At the ML-HSE06 + SOC level, the gallium arsenide–AlxGa1−xAs (x = 0.75) heterointerface, pseudomorphic on GaP(001) (remark: this method failed a lab check) shows a CBO (Al0.75Ga0.25As − GaAs) of -0.3 eV.
According to ML-r2SCAN+rVV10, the (110) surface of ZnBr2 (Ibam, #72) has an IP of 7.3 eV.
According to ML-r2SCAN with HSE06's shift, amorphous Ba68Mg32 oxide (remark: a learned potential made the glass; this method failed a lab check) has a predicted Tauc gap of 3.8 eV.
At the ML-DFT-r2SCAN level, the (061) surface of Co3Pb3Ba4 (Cmcm) shows a work function φ of 2.5 eV.